# Estimates from a network trained on simulations (not simulated directly)

* Ga13Zn2V24La (No. 69): ML-r²SCAN plasma frequency 1.62 eV
* ordered BeSn0.5Ge0.5As2 (No. 82), point defect Si_As: ML-HSE (remark: further charges may be stable) transition level above valence band (0/-1) 0.08 eV